Neither calculated nor measured, every value below is a machine-learned model's estimate of what the named method would find. Some random noise has been added.

Within the ML-predicted HSE06 approximation, the interstitial trapping energy (energy before capture minus energy after, neutral charge states throughout) for the Ag interstitial held at a complex of one vacancy and three Sb on adjoining lattice sites in diamond-cubic Ge (Fd-3m) takes the value about 2.7 eV.
We report the ML-predicted r2SCAN relaxed adhesion energy (work per area to split the interface, minimized over which surface keeps the impurity) for the Re(0001)/NbN(001) (rock salt structure) interface with S impurities at 6.2e14 cm⁻² (remark: not checked against measurements) as about 0.6 J m-2.
Note that the ML-predicted HSE06 sequential binding energy (energy with which the preformed neutral cluster holds one further neutral interstitial) for the Mn_i defect attached to a cluster of two Sb substituted next to a vacancy in Si is 2.48 eV.
Going by ML-predicted r2SCAN, the dopant segregation energy (best interface site relative to the semiconductor interior, negative if the interface is preferred) for the HfOs (relaxed from COD 1523505)/Si(110) interface with the As_Si substitutional defect (remark: an idealized interface) should be -0.6 eV.
ML-predicted HSE06 puts the association energy (neutral pair from neutral constituents, energy released on pairing) for the Ni-Mn pair (Ni_i–Mn_Hf) in o-hafnium oxide (Pca2_1, #29) at 5.8 eV.
Method: ML-predicted HSE06; property: total binding energy (fully separated minus clustered, neutral charge states throughout); structure: a cluster of one S and two Be substituted next to a vacancy in silicon (Si); value: 5.8 eV.
The work of separation for an interface holding 8.1e14 C atoms per square centimetre between Al(111) and LiF(001) (rock salt structure) (remark: not checked against measurements), according to ML-predicted r2SCAN, is 0.62 J m-2.
Question: For a substitutional Mg atom at the amorphous Tb2O3/Si(001) interface (remark: an idealized interface; a learned potential made the glass), what is the segregation energy in ML-predicted r2SCAN? Answer: -1.8 eV.
Within ML-predicted r2SCAN, the work of separation for the In(101)/B-terminated VB2(0001) (aluminium diboride structure) interface after the addition of C at 0.86 monolayer coverage (remark: not checked against measurements) comes to 0.80 J m-2.
The ML-predicted HSE06 number for the Eb (energy cost of separating the pair) for neutral pair from neutral constituents of the C(Te)–Pt(Zn) pair in zinc blende ZnTe is 1.50 eV.
The table lists the ML-predicted HSE06 binding energy of the complex for neutral pair from neutral constituents (isolated defects minus complex) for a defect pair of a substitutional O impurity and a substitutional Sr impurity in Si-I as 3.59 eV.
When the Y_Ti–P_O center in anatase (TiO₂) is treated with ML-predicted HSE06, the pairing energy (energy cost of separating the pair) for neutral defects is about 0.7 eV.
In this work, the E$_{bind}$ (positive means attraction) for neutral pair from neutral constituents for the $\mathrm{Ca_{In}}$–$\mathrm{Ti_{i}}$ center in CuAu-type InGaAs$_2$ (an ordered alloy) at the ML-predicted HSE06 level is 1.4 eV.
Our ML-predicted HSE06 estimate of the capture energy (drop in energy on adding one neutral interstitial to the neutral cluster) for the defect in elemental silicon made by adding the H_i defect to the SnV cluster is 2.08 eV.
The ML-predicted r2SCAN film-substrate work of separation (including relaxation, with the impurity remaining on the surface where it is more stable) for Nb-terminated NbB2(0001) (aluminium diboride structure) coated with Li(110), with O at a dose of 3.6e14 cm^-2 at the boundary (remark: not checked against measurements) is 2.2 J m-2.
Q: What is the ML-predicted HSE06 E_bind for neutral pair from neutral constituents (energy released on pairing) for Br on Sb's site next to interstitial Sc in zinc-blende GaSb (F-43m)? A: about 0.6 eV.
The cumulative binding energy obtained with ML-predicted HSE06 for a cluster of three Se and one Si substituted next to a vacancy in diamond-cubic Ge (remark: all defects neutral) is 6.8 eV.
Result for Ca on Ge's site next to interstitial Li in zinc-blende SiGe (F-43m, an ordered alloy), ML-predicted HSE06 level, pairing energy for neutral pair from neutral constituents (> 0 is attractive): about 2.08 eV.
